Estimates, from a fitted model

ML-estimated heat of formation [eV per atom]:
In2Sb | -0.05
FGa3 | -0.9
CaPb | -0.61
Na6W10Se33 | -0.49
TiTl8 | 0.01
Br3CuRb | -1.1
C0.8924S0.0776Ti | -1.0
LaO2 | -3.3
Ho3N2 | -1.6
Nd5Rh3O12 | -2.7
Fe1.023Sb0.75Bi0.25 | -0.03
BiBrF8 | -1.5
La0.3Nd0.7CoO2.985 | -2.6
HO5PrSe | -2.0
CeW2 | 0.04
FeSBr | -0.63
YNiAg2F7 | -2.6
La2MnN3 | -1.4
SrAs2CH12Br2O11 [Pna21] | -1.2
Ru0.8Rh0.2S1.92 | -0.64
La6Sm2BeNb2O18 | -3.6
KSbBr4 | -1.1
ErSn3H15 | 0.07